Within ML-DFT (r2SCAN), the VB$_2$/Cd$_2$SeTe(110) interface is found to have an interface energy of 1.71 J/m².
Within ML-DFT (r2SCAN), a dilute S solute in rhodium metal (space group Fm$\bar{3}$m) is found to have a heat of solution from its element of 1.07 eV.